ML-DFT (r2SCAN) gives orthorhombic ZnPt2Pd3 (Cmmm) a longitudinal speed of sound of 4.44 km s⁻¹.

ML-r2SCAN+U+rVV10 predicts that trigonal CrNa3Cl6 (P-31c) has a longitudinal speed of sound of 3.86 km s⁻¹.

ML-DFT (r2SCAN) gives orthorhombic GaSrP (Cmcm) a longitudinal speed of sound of 4.98 km s⁻¹.

ML-DFT (r2SCAN) predicts that cubic Zn4Al2Mg2Ca3Ba (F-43m) has a longitudinal speed of sound of 4.56 km s⁻¹.